Within ML-r²SCAN, Al3SiGeH2Pt5 in No. 187 is found to have a spectral reflectance R(λ) at 450 nm of 44.1 %.
Within ML-r²SCAN, NbMo2Cu in No. 131 is found to have a magnetization M of 0.000 μB per atom.
Pm-3m Ba3SnO(110) on Fm-3m Al(100) was studied in ML-r2SCAN+rVV10, where its shortest nearest-neighbour distance across the interface equals 3.29 angstrom.
Within ML-r²SCAN, ScSN3 in No. 15 is found to have a bulk modulus −V(∂P/∂V) of 131 GPa.